Machine-learning estimates, not calculations

| Crystal | System | Theory | Binding energy (positive if they attract) (C_i(-1) + vanadium_i(0) → C_i–vanadium_i(-1)) [eV] |
|---|---|---|---|
| Si-I | interstitial carbon adjacent to interstitial vanadium | surrogate HSE06 | 2.24 |